The (100) surface of LaCdSbO in P4/nmm (from the bulk band edges) was studied in ML-DFT-HSE06, where its E_vac − E_VBM equals 3.54 eV.
a (001)-oriented SnGa2Se4 surface in Cccm (from the bulk band edges) was studied in ML-DFT-HSE06, where its E_vac − E_VBM equals 5.45 eV.
a (001)-oriented MnLaO4 surface in I41/amd (from the bulk band edges) was studied in ML-DFT-HSE06, where its E_vac − E_VBM equals 7.41 eV.
Within ML-DFT-r2SCAN, a (0001)-oriented ScLaTeO6 surface in P-31c (from the bulk band edges) is found to have an E_vac − E_VBM of 5.24 eV.
Within ML-DFT-HSE06, the (010) surface of CoFe7Si4O16 in Pc (from the bulk band edges) is found to have an E_vac − E_VBM of 5.48 eV.
a (100)-oriented Ti2HgCaO6 surface in P42/nmc (from the bulk band edges) was studied in ML-DFT-HSE06, where its E_vac − E_VBM equals 7.21 eV.
a (001)-oriented Sn2MgO3 surface in Pnma (from the bulk band edges) was studied in ML-DFT-r2SCAN, where its E_vac − E_VBM equals 4.60 eV.
Within ML-r2SCAN+rVV10, a (01-1)-oriented ordered Hf3Te4.5S9.5 surface in P-1 (from the bulk band edges) is found to have an E_vac − E_VBM of 5.44 eV.